# Machine-learning estimates (not first-principles results)

Within ML-r2SCAN+rVV10, zircon-type TaBO4(110) grown on monoclinic ZrTe3(001) (remark: this method failed a lab check) is found to have a work of separation per unit area of 0.28 J/m².

Within ML-HSE06, BaGa2IrO6 (#176) is found to have a predicted energy band gap of 1.47 eV.

Within ML-r2SCAN, a WCd/amorphous ZrO2 gate stack (remark: a learned potential made the glass; this method failed a lab check) is found to have an effective workfunction Φ_eff of 3.92 eV.

Within ML-r2SCAN with HSE06's shift, amorphous Si48As30Se22 (remark: a learned potential made the glass; this method failed a lab check) is found to have a predicted band gap energy by the Tauc method of 1.47 eV.